Predictions of a model fitted to DFT for materials that may not exist (not simulated directly):

ZnInSbTe (space group Pca2_1), (1 0 0) face by ML-r2SCAN → ionisation energy 5.06 eV
Ca(N3)Cl (space group P2_1/m), (0 0 1) face by ML-r2SCAN → ionisation energy 6.99 eV
Fe6GeO8 (space group R-3), (10-11) face by ML-r2SCAN+U+rVV10 → ionisation energy 4.67 eV
Co6OF11 (space group Cm), (1 0 1) face by ML-r2SCAN+U → ionisation energy 6.63 eV